Pm-3m KZnF3(100) on P-4m2 HgCdTe2(001) [zincblende (100)] / ML-r2SCAN+rVV10 with HSE06 band edges / ΔE<sub>v</sub> (KZnF<sub>3</sub> relative to HgCdTe<sub>2</sub>) -2.99 eV
CH<sub>5</sub>FO<sub>4</sub>PSc (space group P2<sub>1</sub>2<sub>1</sub>2<sub>1</sub>) / ML-r2SCAN+rVV10 (remark: without LO-TO splitting) / highest phonon wavenumber at q = 0 (without LO–TO splitting) 3549 1/cm